Im-3m Na(100) on P63/mmc AgCoO2(0001) / ML-r2SCAN+rVV10 (remark: this method failed a lab check) / ideal work of separation (W_sep): 2.35 J m-2
Pm-3m FeNi3(111) on R-3c Al2O3(0001) / ML-r2SCAN+rVV10 (remark: this method failed a lab check) / ideal work of separation (W_sep): 1.52 J m-2